Please note that all values here are machine-learned estimates of the indicated method's results, not actual calculations or measurements. Some random noise has been added.

Note on the Pt(001)/WO3(010) (monoclinic tungsten trioxide structure) junction incorporating 7.2 S atoms per square nanometre (remark: not checked against measurements): work of separation (relaxed, with the impurity staying on whichever surface gives the lower energy) with ML-r2SCAN is 0.1 J/m2.
Applied to an interface holding 2.4e14 F atoms per square centimetre between Pt(001) and wurtzite-type ZnO(10-10) (remark: this method failed a lab check: a work of adhesion's change between two substrates), ML-r2SCAN+rVV10 gives the interfacial work of separation (both surfaces relaxed, impurity retained by the one that binds it more strongly) as about 1.5 J/m².
Here the relaxed work of adhesion for Sn(100) deposited over F at a dose of 1.3e15 cm^-2 on ruthenium diboride-type RuB2(210) (remark: this method has passed no lab check, and failed one on pairs that react) is given by ML-r2SCAN+rVV10 as 1.0 J/m².
As for Ru(0001) bonded to BiOCl(001) (matlockite structure) with a sheet density of 1.1e15 B atoms per cm² in between (remark: this method failed a lab check: a work of adhesion's change between two substrates), the relaxed film-substrate work of separation with ML-r2SCAN+rVV10 comes out at 0.4 J/m2.
If you need the work of adhesion (energy per area to part the interface into relaxed surfaces, leaving the impurity where the energy is lower) for the NiAl(110)/N-ended Ta2N(-12-11) (ε-Fe2N structure) interface with 8.8e14 B atoms per square centimetre (remark: not checked against measurements), ML-r2SCAN gives 3.1 J/m².
